Surrogate-model predictions for real and hypothetical materials (not first-principles results).

ML-r2SCAN+rVV10 run on amorphous Ca0.53Si0.42Al0.05O0.86N0.39 (remark: a learned potential made the glass) finished: mean coordination of the cations = 5.0
ML-DFT-r2SCAN run on La4Cu3In [Pmm2] finished: resistivity times mean free path along worst axis = 33 ×10⁻¹⁶ Ω m²